A fitted model's guesses for real and hypothetical materials (not calculations).

Compound & Theory & Remark & Unrelaxed work of separation [J/m²] \\
\hline
crystalline Ta₃MoN₄–a-HfO₂ interface & ML-r²SCAN & a learned potential made the glass & 1.3 \\
Ca3Zn on amorphous ZrO2 & ML-r²SCAN & a learned potential made the glass & 3.3 \\
Ba₃Lu–a-SiO₂ interface & ML-r²SCAN & a learned potential made the glass & 3.2 \\
crystalline Ti₃Ta–a-HfO₂ interface & ML-r²SCAN & a learned potential made the glass & 4.3 \\
crystalline HfAlC₂–a-Al₂O₃ interface & ML-r²SCAN & a learned potential made the glass & 2.9 \\
Al₃La–a-Al₂O₃ interface, interfacial oxygen 2 nm⁻² & ML-r²SCAN & a learned potential made the glass & 2.0 \\
Tc3Si on amorphous HfO2 & ML-r²SCAN & a learned potential made the glass & 2.1 \\
Pt3La on amorphous ZrO2 & ML-r²SCAN & a learned potential made the glass & 2.5 \\
Ti₃Sb–a-HfO₂ interface & ML-r²SCAN & a learned potential made the glass & 2.3 \\
largely disordered TiPt–a-HfO₂ interface & ML-r²SCAN & a learned potential made the glass & 3.9 \\
NiV–a-HfO₂ interface & ML-r²SCAN & a learned potential made the glass & 2.8 \\
NiZr–a-HfO₂ interface & ML-r²SCAN & a learned potential made the glass & 3.3 \\
Cr₃Ag–a-Al₂O₃ interface, interfacial oxygen 4.5 nm⁻² & ML-r²SCAN & a learned potential made the glass & 1.8 \\
W3Tc on amorphous ZrO2 & ML-r²SCAN & a learned potential made the glass & 3.1 \\
W₃Ag–a-Al₂O₃ interface & ML-r²SCAN & a learned potential made the glass & 1.3 \\
Au₃Ag–a-ZrO₂ interface & ML-r²SCAN & a learned potential made the glass & 0.6 \\
crystalline PdW–a-ZrO₂ interface & ML-r²SCAN & a learned potential made the glass & 2.6 \\
crystalline Zr3WN4 on amorphous Al2O3 & ML-r²SCAN & a learned potential made the glass & 1.2 \\
TiHf–a-HfO₂ interface, interfacial oxygen 7 nm⁻² & ML-r²SCAN & a learned potential made the glass & 3.3 \\
Ti₃Be–a-SiO₂ interface & ML-r²SCAN & a learned potential made the glass & 3.3 \\
IrZn–a-Al₂O₃ interface & ML-r²SCAN & a learned potential made the glass & 1.2 \\
crystalline TaNb–a-Al₂O₃ interface, interfacial oxygen 4.5 nm⁻² & ML-r²SCAN & a learned potential made the glass & 2.2 \\
crystalline Ni₃Ag–a-Al₂O₃ interface, interfacial oxygen 7 nm⁻² & ML-r²SCAN & a learned potential made the glass & 1.9 \\
CdTa on amorphous ZrO2 & ML-r²SCAN & a learned potential made the glass & 1.0 \\
BeZr–a-Al₂O₃ interface & ML-r²SCAN & a learned potential made the glass & 3.4 \\
FeN–a-ZrO₂ interface, interfacial oxygen 7 nm⁻² & ML-r²SCAN & a learned potential made the glass & 3.2 \\
W3Pd on amorphous HfO2 & ML-r²SCAN & a learned potential made the glass & 2.3 \\
Ru₃Bi–a-Al₂O₃ interface & ML-r²SCAN & a learned potential made the glass & 0.2 \\
largely disordered Nb3Cu on amorphous Al2O3 & ML-r²SCAN & a learned potential made the glass & 3.0 \\
Zn₃Al–a-ZrO₂ interface & ML-r²SCAN & a learned potential made the glass & 1.4 \\
crystalline V₃NbC₄–a-Al₂O₃ interface & ML-r²SCAN & a learned potential made the glass & 0.9 \\
Au₃Ga–a-ZrO₂ interface & ML-r²SCAN & a learned potential made the glass & 1.0 \\